Machine-learning estimates for possibly hypothetical materials.

Rb2MnAl4S8 (P-1) was studied in ML-r2SCAN+rVV10, where its electron band mass equals 4.7 m₀.

C18H19SO2 (P-1) was studied in ML-r2SCAN+rVV10, where its electron band mass equals 6.3 m₀.

NbAsO4 (Pnna) was studied in ML-r2SCAN meta-GGA, where its electron band mass equals 1.65 m₀.

Sr3SiP4O (Imm2) was studied in ML-r2SCAN+rVV10, where its electron band mass equals 0.61 m₀.

Ba3La4Pr2Te12 (Pnma) was studied in ML-r2SCAN+rVV10, where its electron band mass equals 0.57 m₀.

Sr3Lu2S5Br2 (I4/mmm) was studied in ML-r2SCAN+rVV10, where its electron band mass equals 0.50 m₀.

Within ML-r2SCAN meta-GGA, Ba2O(O2) (C2/m) is found to have an electron band mass of 0.78 m₀.

Within ML-r2SCAN+rVV10, C8H14SrCl2N6O2 (P-1) is found to have an electron band mass of 7.2 m₀.

BeSiNP (Cc) was studied in ML-r2SCAN meta-GGA, where its electron band mass equals 0.40 m₀.

Within ML-r2SCAN meta-GGA, Cs7K7BeF16 (P2_1/m) is found to have an electron band mass of 0.52 m₀.

Within ML-r2SCAN meta-GGA, CaHg2CdF8 (I-4m2) is found to have an electron band mass of 0.47 m₀.

Within ML-r2SCAN meta-GGA, Mn3In2Cl8 (C2/m) is found to have an electron band mass of 2.29 m₀.

V3Si4O10F2 (C2/m) was studied in ML-r2SCAN+rVV10, where its electron band mass equals 0.64 m₀.

Within ML-r2SCAN+rVV10, Tl3Y2NSe6 (C2/m) is found to have an electron band mass of 0.50 m₀.

LiLaU2O8 (P-1) was studied in ML-r2SCAN meta-GGA, where its electron band mass equals 13.9 m₀.

Within ML-r2SCAN+U, RbFeP3O9 (P1) is found to have an electron band mass of 22.2 m₀.

BaTaVO6 (P21) was studied in ML-r2SCAN+rVV10, where its electron band mass equals 3.7 m₀.

Within ML-r2SCAN meta-GGA, La14YRhI21N9 (Pm) is found to have an electron band mass of 4.6 m₀.

SrBi2Te4 (Pnma) was studied in ML-r2SCAN+rVV10, where its electron band mass equals 0.32 m₀.

Within ML-r2SCAN meta-GGA, KGd2ONI2 (Cmme) is found to have an electron band mass of 1.30 m₀.

Mg2ZnF6 (Pnnm) was studied in ML-r2SCAN meta-GGA, where its electron band mass equals 0.56 m₀.

Within ML-r2SCAN+rVV10, Ra3Cd3Si3Te8S4 (Ama2) is found to have an electron band mass of 0.49 m₀.

Within ML-r2SCAN+rVV10, Hf4H5AgN4S2 (P-1) is found to have an electron band mass of 1.21 m₀.

Rb2BeTe2 (Ibam) was studied in ML-r2SCAN+rVV10, where its electron band mass equals 0.67 m₀.

Within ML-r2SCAN meta-GGA, RbZn2VMoO8 (C2/c) is found to have an electron band mass of 8.7 m₀.

Cs6La5SnSe8S9 (C2/c) was studied in ML-r2SCAN+rVV10, where its electron band mass equals 3.3 m₀.

Within ML-r2SCAN+rVV10, Fr5TaCl3O4F5 (P2/c) is found to have an electron band mass of 9.5 m₀.

C20H28Br2O4 (P-1) was studied in ML-r2SCAN+rVV10, where its electron band mass equals 6.6 m₀.

RaPrAgS3 (C2/m) was studied in ML-r2SCAN+rVV10, where its electron band mass equals 0.46 m₀.

Within ML-r2SCAN meta-GGA, K2BrF8 (C2/m) is found to have an electron band mass of 13.0 m₀.

Na2AgYCl6 (R3) was studied in ML-r2SCAN+rVV10, where its electron band mass equals 1.03 m₀.

Na2GaSnH7S8 (P2_1/m) was studied in ML-r2SCAN+rVV10, where its electron band mass equals 0.76 m₀.